CsK2Na6S9 (space group P-1, #2); ML-r2SCAN; vibrational Helmholtz energy A_vib at 298 K: -27 meV/atom
InSn2Sb (space group Pmma); ML-r2SCAN+rVV10; vibrational Helmholtz energy A_vib at 298 K: -65 meV/atom
SrZn2As2 (space group I4_1/a, #88); ML-r2SCAN; vibrational Helmholtz energy A_vib at 298 K: -39 meV/atom
Ga4GeSb2S (space group P1); ML-r2SCAN+rVV10; vibrational Helmholtz energy A_vib at 298 K: -27 meV/atom
NdYRe2 (space group I4_1/amd, #141); ML-r2SCAN; vibrational Helmholtz energy A_vib at 298 K: -50 meV/atom
YPtGe (space group I41md); ML-r2SCAN; vibrational Helmholtz energy A_vib at 298 K: -45 meV/atom
Zn2GaSbO6 (space group R3, #146); ML-r2SCAN; vibrational Helmholtz energy A_vib at 298 K: 41 meV/atom
Ba2In10Bi3Pd4 (space group P3m1, #156); ML-r2SCAN; vibrational Helmholtz energy A_vib at 298 K: -73 meV/atom
K9Tl15CCl28 (space group P2_1/c, #14); ML-r2SCAN+rVV10; vibrational Helmholtz energy A_vib at 298 K: -69 meV/atom
SrCu3O4 (space group Cmmm, #65); ML-r2SCAN; vibrational Helmholtz energy A_vib at 298 K: 19 meV/atom
Sn2TeO5 (space group Pnma, #62); ML-r2SCAN+U; vibrational Helmholtz energy A_vib at 298 K: 18 meV/atom
Mg2PaNpO8 (space group Cmmm, #65); ML-r2SCAN; vibrational Helmholtz energy A_vib at 298 K: 35 meV/atom